compound & functional & remark & result \\
\hline
orthorhombic Sc$_2$Se$_3$(001)/monoclinic In$_2$Ge$_2$O$_7$(010) & ML-r2SCAN+rVV10 with HSE06 band edges & - & ΔE$_v$ (Sc$_2$Se$_3$ relative to In$_2$Ge$_2$O$_7$) 3.08 eV \\
orthorhombic HfGeTe$_4$(010)/monoclinic AlGa$_3$N$_4$(010) [wurtzite (11-20)] & ML-r2SCAN+rVV10 with HSE06 band edges & - & ΔE$_v$ (HfGeTe$_4$ relative to AlGa$_3$N$_4$) 1.58 eV \\
Cmc21 K2Se3(100) on Pnma YF3(010) & ML-r2SCAN+rVV10 with HSE06 band edges & - & ΔE$_v$ (K$_2$Se$_3$ relative to YF$_3$) 5.25 eV \\
SiO$_2$(001) [I-42d]/B1 LiF(100) & ML-r2SCAN+rVV10 with HSE06 band edges & - & ΔE$_v$ (SiO$_2$ relative to LiF) 0.81 eV \\
Fm-3m Ar(111) on 6H SiC(10-10) & ML-r2SCAN+rVV10 with HSE06 band edges & - & ΔE$_v$ (Ar relative to SiC) -4.98 eV \\
rhombohedral BaTiO$_3$(11-20)/rhombohedral IrF$_3$(10-14) & ML-r2SCAN+rVV10 with HSE06 band edges & - & ΔE$_v$ (BaTiO$_3$ relative to IrF$_3$) -1.32 eV \\
orthorhombic SnS(100)/cubic GaP(111)B & ML-r2SCAN+rVV10 with HSE06 band edges & - & ΔE$_v$ (SnS relative to GaP) -0.26 eV \\
monoclinic MgV$_2$O$_6$(001)/trigonal CaZn$_2$P$_2$(0001) & ML-r2SCAN+rVV10 with HSE06 band edges & - & ΔE$_v$ (MgV$_2$O$_6$ relative to CaZn$_2$P$_2$) -3.18 eV \\
cubic KCl(110)/4H SiC(10-10) & ML-r2SCAN+rVV10 with HSE06 band edges & - & ΔE$_v$ (KCl relative to SiC) -2.98 eV \\
C2/m MnPS3(001) on P63mc ZnO(0001)B, fit 2 & ML-r2SCAN+rVV10 with HSE06 band edges & - & ΔE$_v$ (MnPS$_3$ relative to ZnO) -0.94 eV \\
P63mc CdSe(11-20) on Fm-3m PbS(111) & ML-r2SCAN+rVV10 with HSE06 band edges & - & ΔE$_v$ (CdSe relative to PbS) -1.40 eV \\
α-GaGeTe(0001)/trigonal AgScSe$_2$(10-10) & ML-r2SCAN+rVV10 with HSE06 band edges & - & ΔE$_v$ (GaGeTe relative to AgScSe$_2$) 0.90 eV \\
R-3 MgPdF6(01-12) on R3m GeTe(11-20) & ML-r2SCAN+rVV10 with HSE06 band edges & - & ΔE$_v$ (MgPdF$_6$ relative to GeTe) -3.69 eV \\
hexagonal MoTe$_2$(0001)/monoclinic BiVO$_4$(110), fit 2 & ML-r2SCAN+rVV10 with HSE06 band edges & - & ΔE$_v$ (MoTe$_2$ relative to BiVO$_4$) 1.41 eV \\
NaCl-type LiI(100)/hexagonal CdSe(10-10) & ML-r2SCAN+rVV10 with HSE06 band edges & - & ΔE$_v$ (LiI relative to CdSe) -0.44 eV \\
R-3m CuInO2(11-20) on Pm-3m CsPbCl3(100) & ML-r2SCAN+rVV10 with HSE06 band edges & - & ΔE$_v$ (CuInO$_2$ relative to CsPbCl$_3$) -0.35 eV \\
cubic SrO(100)/cubic La$_2$O$_3$(110) & ML-r2SCAN+rVV10 with HSE06 band edges & - & ΔE$_v$ (SrO relative to La$_2$O$_3$) 0.26 eV \\
trigonal BaSb$_2$O$_6$(10-12)/t-HfO$_2$(101) & ML-r2SCAN+rVV10 with HSE06 band edges & - & ΔE$_v$ (BaSb$_2$O$_6$ relative to HfO$_2$) -0.70 eV \\
monoclinic Cu$_2$SiS$_3$(010)/m-LaVO$_4$(001) & ML-r2SCAN+rVV10 with HSE06 band edges & - & ΔE$_v$ (Cu$_2$SiS$_3$ relative to LaVO$_4$) 3.42 eV \\
rhombohedral Sb$_2$Te$_3$(0001)/rhombohedral Sb$_2$TeSe$_2$(0001), fit 2 & ML-r2SCAN+rVV10 with HSE06 band edges & - & ΔE$_v$ (Sb$_2$Te$_3$ relative to Sb$_2$TeSe$_2$) 0.27 eV \\
trigonal CaMg$_2$As$_2$(10-11)/cubic PbTiO$_3$(110) & ML-r2SCAN+rVV10 with HSE06 band edges & - & ΔE$_v$ (CaMg$_2$As$_2$ relative to PbTiO$_3$) 2.30 eV \\
orthorhombic Ba$_2$ZnAs$_2$(110)/cubic LiCl(100) & ML-r2SCAN+rVV10 with HSE06 band edges & - & ΔE$_v$ (Ba$_2$ZnAs$_2$ relative to LiCl) 4.78 eV \\
tetragonal AgGaS$_2$(101)/B3 AlSb(111)B & ML-r2SCAN+rVV10 with HSE06 band edges & - & ΔE$_v$ (AgGaS$_2$ relative to AlSb) -1.03 eV \\
trigonal Pr$_2$O$_3$(0001)/monoclinic B$_4$C(010) & ML-r2SCAN+rVV10 with HSE06 band edges & 4f levels left out & ΔE$_v$ (Pr$_2$O$_3$ relative to B$_4$C) -2.06 eV \\